Estimated by a model fitted to DFT

rutile GeO2, Al on Ge's site next to W on Ge's site by estimated HSE06 => complex binding energy, Al_Ge(-1) + W_Ge(0) → Al_Ge–W_Ge(-1) 0.07 eV
wurtzite GaN [P63mc], As occupying one N site adjacent to an extra O atom between lattice sites by surrogate HSE06 => binding energy of the pair in charge state +2 1.07 eV
GaP, Ag interstitial in charge state +2, zinc-blende by estimated r2SCAN => long-range migration barrier 0.68 eV
silicon, indium at a silicon site next to a K_i interstitial by ML-predicted HSE06 => Fermi-level-dependent binding energy at the valence band's top 0.47 eV
monoclinic HfO2, complex of the As_O substitutional defect and substitutional N on the O site at nearest-neighbour separation by ML-estimated HSE06 => binding energy (positive if they attract) (Fermi level at the conduction band's bottom) -0.14 eV
wurtzite AlN, interstitial lithium beside beryllium on the aluminum site by ML-estimated HSE06 => binding energy (Fermi level at the valence band's top) 0.47 eV
BeO [P63mc], vacancy-assisted Zr on Be sites (with V_Be), q = 0, wurtzite by ML-estimated r2SCAN => migration enthalpy 2.43 eV
crystalline InGaZnO4, with Ga and Zn ordered in rows, complex of a Hf atom occupying an In site and Li in place of one Ga atom by surrogate HSE06 => reaction energy gain for Hf_In(+1) + Li_Ga(-2) → Hf_In–Li_Ga(-1) 0.81 eV
α-Al2O3, complex of fluorine at an oxygen site and a lithium atom occupying an aluminum site by ML-HSE06 (remark: shallow levels aren't counted) => depth of the +2/+1 level below the CBM 7.8 eV
wurtzite ZnO, Y at a Zn site paired with a H_i interstitial by estimated HSE06 (remark: shallow levels aren't counted) => ε(+2/0) above the valence band maximum 2.45 eV
ZrSiO4, interstitial La atoms [+3], zircon-type by ML-estimated HSE06 => migration barrier 1.35 eV
cubic In2O3, complex of C on the O sublattice and the Ta_In substitutional defect at nearest-neighbour separation by ML-estimated HSE06 (remark: shallow levels aren't counted) => thermodynamic charge transition level (+2/+1) from the valence band 2.34 eV